Estimates, from a fitted model

For each compound: ML-estimated band gap E_g [eV]; ML-estimated bulk modulus [GPa]
Nd$_{2}$SnS$_{4.5}$Se$_{0.5}$ is 1.73, 69
K$_{2}$Be$_{3}$Se$_{4}$ is 3.56, 32.1
CsCl$_{0.6}$I$_{0.4}$ is 6.71, 15.6
Eu$_{0.024}$Al$_{0.48}$In$_{0.036}$Ga$_{1.46}$O$_{3}$ is 5.25, 183
Ag$_{2}$MnGeS$_{4}$ is 2.35, 59
AgAl$_{0.75}$Ga$_{0.25}$Te$_{2}$ is 1.91, 43.0
KCeEuH$_{2}$O$_{2}$ [#139] is 1.51, 51
Rb$_{6}$GaSb$_{3}$ is 0.76, 17.0
SiV$_{4}$S$_{8}$ is 0.47, 85
Zn$_{0.88}$Cd$_{2.12}$P$_{2}$ is 0.91, 66
Na$_{2}$In$_{2}$GeTe$_{6}$ is 1.46, 17.7
Pt$_{3}$WO$_{6}$ [#15] is 1.44, 200
Cs$_{3}$GdI$_{6}$ is 3.57, 10.8
Ag$_{2}$Si$_{0.05}$Ge$_{0.95}$S$_{3}$ is 2.05, 53
Li$_{2}$CaSe$_{2}$O$_{6}$ is 5.16, 40.5
Sr$_{2}$Pt(IO$_{3}$)$_{6}$ is 2.34, 38.6
Ba0.8Sr1.2ZnWO6 is 3.59, 135
Sr$_{2}$Tl$_{0.5}$Rb$_{0.5}$CuO$_{5.24}$ [#123] is 1.27, 87
Yb$_{0.01}$Eu$_{0.99}$VO$_{4}$ [#141] is 3.32, 123
Cs2SnBr5.48I0.52 is 2.39, 11.5
Cd$_{2}$SbB$_{0.03}$N$_{2.97}$ is 1.12, 112
GaGeBiO$_{5}$ is 3.45, 89
Cs$_{3}$Cd$_{3}$SCl$_{7}$ is 3.96, 23.3
Cu$_{0.28}$Ag$_{0.72}$In$_{5}$S$_{8}$ is 1.53, 66
Rb4MgI6 is 4.88, 12.1
Mn$_{0.4}$Ni$_{1.6}$P$_{2}$S$_{6}$ is 1.63, 32.2
Cs$_{2}$PdBr$_{5.95}$Cl$_{0.05}$ is 1.58, 12.6
yttrium carbodiimide (Y$_{2}$(CN$_{2}$)$_{3}$) is 4.11, 88
CaAl$_{2}$P$_{2}$O$_{7}$ is 6.61, 69
SiH$_{5}$CCl$_{0.89}$Br$_{2.11}$Ti$_{2}$ is 2.14, 18.3
Mg$_{2}$CuO$_{3}$ is 1.72, 145
Bi$_{2}$Pb$_{2}$S$_{3}$O$_{2}$ is 0.96, 59